Estimates, from a fitted model

compound | ML-estimated volume per atom [Å³ per atom]
AgC$_{3}$N$_{3}$H$_{4}$S$_{3}$O | 14.0
CaNdCr$_{2}$O$_{6}$ | 11.0
PrInS$_{2}$ (space group Fm$\bar{3}$m) | 26
Li$_{2}$CuBi | 17.0
Ba$_{4}$KAgGe$_{4}$O$_{4}$ | 23
ZrLa$_{2}$O$_{5}$ | 15.6
Na2EuCuO4 | 12.9
K2Be2Ba2C3O11 | 13.5
AsRh2 | 14.6
K$_{14}$Si$_{16}$Co | 30
Sm2TiNiO6 | 11.7
B$_{2}$Fe$_{2}$Ga | 9.5
DyRbTe$_{2}$ | 37
Zr$_{5}$SiSn$_{3}$ | 21
FeC$_{2}$ClO$_{4}$F$_{5}$ | 14.4
Sc$_{2}$FeW | 17.9
K4MgMo3S12 (space group P-1) | 26
Pr2Se4O11 (space group C2/c) | 14.9
RbLiZr$_{6}$FeCl$_{18}$ | 25
ZrB$_{2}$As$_{2}$S$_{10}$ | 23
Fe$_{7}$Co$_{3}$ClO$_{13}$ | 11.1
Ca3Ga2V2 (space group Immm) | 23
Ni$_{5}$Li$_{2}$P$_{6}$O$_{24}$ | 10.9
CdSb$_{2}$ (space group I4$_{1}$22) | 31
LiCoTe$_{2}$ (space group Pmmn) | 21
ClCrK2O2 | 19.2
Mn$_{2}$NiAg$_{2}$O$_{6}$ | 11.2
Er$_{2}$W$_{3}$H$_{2}$S$_{2}$O$_{17}$ | 12.4
Na$_{3}$V$_{2}$S$_{5}$ | 19.0
BiH$_{6}$C$_{4.9}$B$_{0.1}$NCl$_{4}$ | 15.6
Ca$_{3}$InAg$_{3}$P$_{4}$ | 21
Y3Ni4 | 18.2